Task: estimate the ML-r2SCAN meta-GGA result for NaMnPuO$_5$ in C2/c.
Answer: electron effective mass m* 2.62 mₑ

Task: estimate the ML-r²SCAN+rVV10 result for BaLaAuTe$_3$ in Pnma.
Answer: electron effective mass m* 0.72 mₑ

Q: What does ML-r2SCAN meta-GGA give for Li2CO3 in P63/mmc?
A: The electron effective mass m* is 1.06 mₑ.

Q: What does ML-r²SCAN+U give for RaMn$_3$(CO$_3$)$_4$ in R32?
A: The electron effective mass m* is 1.55 mₑ.

Task: estimate the ML-r²SCAN+U result for Ba$_3$Mn$_3$(TeO$_6$)(PO$_4$)$_2$ in P321.
Answer: electron effective mass m* 0.58 mₑ

Task: estimate the ML-r2SCAN meta-GGA result for K$_2$YSb$_5$O$_{15}$ in P4/mbm.
Answer: electron effective mass m* 0.34 mₑ

Q: What does ML-r2SCAN meta-GGA give for Ca4Au6O13 in Amm2?
A: The electron effective mass m* is 1.33 mₑ.

Task: estimate the ML-r²SCAN+rVV10 result for Sn$_{19}$Ge$_{19}$H$_{36}$S$_4$ in P-3.
Answer: electron effective mass m* 0.40 mₑ

Q: What does ML-r²SCAN+rVV10 give for cadmium fluorosulfate in P-3?
A: The electron effective mass m* is 0.69 mₑ.

Task: estimate the ML-r²SCAN+rVV10 result for ZrNb$_2$O$_5$ in P-1.
Answer: electron effective mass m* 2.06 mₑ

Task: estimate the ML-r2SCAN meta-GGA result for Ac$_3$LaI$_2$F$_{10}$ in P-1.
Answer: electron effective mass m* 23.5 mₑ

Q: What does ML-r²SCAN+U give for KRa$_2$Ni$_2$F$_9$ in R3m?
A: The electron effective mass m* is 11.6 mₑ.

Task: estimate the ML-r2SCAN meta-GGA result for CsKB$_{12}$F$_{12}$ in C2/c.
Answer: electron effective mass m* 1.04 mₑ

Q: What does ML-r2SCAN meta-GGA give for Mg4OF6 in P42/nmc?
A: The electron effective mass m* is 0.52 mₑ.

Q: What does ML-r2SCAN meta-GGA give for BaAsH in R3m?
A: The electron effective mass m* is 0.40 mₑ.

Task: estimate the ML-r²SCAN+U result for BiFeTeO6 in P312.
Answer: electron effective mass m* 3.9 mₑ

Task: estimate the ML-r²SCAN+rVV10 result for FeAsP in R3m.
Answer: electron effective mass m* 1.10 mₑ

Q: What does ML-r2SCAN meta-GGA give for Ba$_5$Ac$_7$V$_7$Sn$_2$O$_{37}$ in Imm2?
A: The electron effective mass m* is 10.0 mₑ.

Task: estimate the ML-r²SCAN+U+rVV10 result for Cr$_2$Os$_2$O$_{11}$ in R-3m.
Answer: electron effective mass m* 1.64 mₑ

Task: estimate the ML-r²SCAN+rVV10 result for BaAs2F8 in C2/m.
Answer: electron effective mass m* 1.62 mₑ

Q: What does ML-r²SCAN+U give for Ba(VO)$_2$(AsO$_4$)$_2$ in Cc?
A: The electron effective mass m* is 5.3 mₑ.

Q: What does ML-r²SCAN+rVV10 give for Si2O3(SO3) in C2/m?
A: The electron effective mass m* is 1.27 mₑ.

Q: What does ML-r²SCAN+U give for Sr$_2$CoNb$_2$O$_8$ in C2/c?
A: The electron effective mass m* is 5.2 mₑ.

Task: estimate the ML-r²SCAN+rVV10 result for Tl$_2$Sr$_3$Cl$_8$ in C2/m.
Answer: electron effective mass m* 0.89 mₑ